A fitted model's guesses for materials that may not exist (not simulated directly).

formula  functional  remark  Φ_Bn [eV]
RhSi(110) [P2_13] on a Si3N4(10-10) [P6_3/m] substrate, fit 2  ML-r2SCAN+rVV10 with HSE06 band edges  this method failed a lab check  3.76